AgF₆RhZn (P3̄1c)
functional: ML-r2SCAN
valence-band separation Ev1 − Ev2: 0.00 eV

Ca₂P₂Zn (P2₁/c)
functional: ML-r2SCAN+rVV10
energy difference between the first and second conduction bands: 0.0 eV

BeHg2CdTe4 (I-4)
functional: ML-HSE06
mass per unit volume: 6.8 g cm⁻³

film of Co(100) [Fm3̄m] on Zr(101̄1) [P6₃/mmc]
functional: ML-r2SCAN+rVV10
contact potential difference V_CPD: 0.6 eV

AlBa₂Zn₂ (C2/m)
functional: ML-r2SCAN
absorption cross section per unit volume of a small sphere in water from 700 to 1350 nm: 6.9 μm²/μm³

BaF₅ (C2/c)
functional: ML-r2SCAN shifted to the HSE06 gap
estimated energy difference ΔE (absorption onset minus band gap): 0.04 eV

Ge₄Ti₂W₄Zr (R3̄m)
functional: ML-r2SCAN
single-crystal elastic constant C33: 357 GPa

Al₂BiLaS₆ (Pmn2₁), T = 300 K
functional: ML-r2SCAN+rVV10
thermal diffusivity of the lattice: 0.8 mm²/s

SrCa2InBN4 (C2)
functional: ML-r2SCAN
estimated smallest direct gap: 1.8 eV

film of Ti₂AlN(0001) [P6₃/mmc] on In₂Si₂O₇(110) [C2/m]
functional: ML-r2SCAN+rVV10
dipole-induced potential shift at the interface: 0.9 eV

BaGaGePt₂ (P1)
functional: ML-r2SCAN
T_lum (film thickness 10 nm): 34 %

Ag₉La₁₁Zn₄ (Cmmm)
functional: ML-r2SCAN
worst-axis ρ0λ: 35 ×10⁻¹⁶ Ω m²

In₅Ir₆ (Fmmm)
functional: ML-r2SCAN
bandgap calculated with spin–orbit coupling (SOC): 0.0 eV

K₂P₂Sn (Ibam)
functional: ML-HSEsol, of the electrons alone, at long wavelengths
optical birefringence: 0.51

GaLaPd₅ (P4/mmm)
functional: ML-r2SCAN
remark: probably metallic, and in good metals electrons carry most of the heat
κ_min: 0.69 W m⁻¹ K⁻¹

NbPd₂Zn₃ (P4/mmm)
functional: ML-r2SCAN
single-crystal elastic constant C66: 56 GPa

LiAlSi (F-43m), at 300 K
functional: ML-r2SCAN
Γ_4ph as a percentage of Γ_total for heat-carrying phonons: 6

Zn3Si3SnTeRh8 (P-4m2)
functional: ML-r2SCAN
absorptive part of the interband relative permittivity at 3 eV: 12

Cl₂I₄Li₂Se (I4̄m2)
functional: ML-r2SCAN with spin–orbit coupling
k-linear conduction-band spin-splitting coefficient: 0.225 eV Å

SrLu₂O₄ (strontium lutetium oxide) (Cmcm)
functional: ML-r2SCAN
electron polaron binding energy: 155 meV

SrZr2Ni7Ge3C4 (I4/mmm), (102) surface
functional: ML-r2SCAN
isotropic surface stress f (tensile positive): 1.3 N/m

BeSe₂Zn (R32), Se self-interstitial
functional: ML-r2SCAN with HSE06 band edges
remark: further charges may be stable
(+1/0) level's depth below the conduction band minimum: 2.8 eV

ordered Cs₀.₂₅K₀.₅Rb₀.₂₅TaO₃ (R3m)
functional: ML-r2SCAN shifted to the HSE06 gap
photon energy hν at the 10 per micron onset of direct absorption: 4.7 eV

B₁₅H₂₂N₂ (P2₁)
functional: ML-r2SCAN
r2SCAN-calculated gap in the absence of spin-orbit effects: 4.2 eV

Ba₈CrO₁₄Re₂ (Cm)
functional: ML-r2SCAN
energy difference between the first and second conduction bands: 0.2 eV

Ba₃InRh (Pm)
functional: ML-r2SCAN
density of states at the Fermi level: 0.7 per eV per atom

Y3ZrN7 (C2221)
functional: ML-r2SCAN and HSE06
max. piezo charge constant d (shear mode): 3.2 pC/N

YMo3Fe8 (P3m1)
functional: ML-r2SCAN
degree of transport spin polarisation: -6 %

Ir₃Sb₄Si₂ (P6₃/mmc)
functional: ML-r2SCAN
maximum phonon frequency: 395 1/cm

HfCGa (Imma)
functional: ML-r2SCAN
T_lum (film thickness 10 nm): 31 %

RaBiBSe4 (P21/m)
functional: ML-r2SCAN+rVV10 shifted to the HSE06 gap
photon energy hν at the 10 per micron onset of direct absorption: 2.5 eV

CuGe₄NiRu₂Y₂ (P4/nmm)
functional: ML-r2SCAN
incompressibility K: 136 GPa